Rough figures, taken from calculations and perturbed at random

approximate r²SCAN predicts that vanadium hopping between interstitial positions in SiC (space group F-43m) (3C, q = 0, unpaired electrons: 5) (remark: In r2SCAN, at the highest saddle, a mostly filled level lies 0.13 eV above the host's conduction edge, so with that method's gap the defect may not hold this charge there; If the spin changes on the way, to 3 unpaired electrons, the barrier in r2SCAN could be as low as 2.88 eV; If the spin changes on the way, to 3 unpaired electrons, the barrier in HSE06 could be as low as 2.90 eV; If the spin changes on the way, to 1 unpaired electrons, the barrier in r2SCAN in the smaller cell could be as low as 3.09 eV) has a three-dimensional migration energy of 3.66 eV.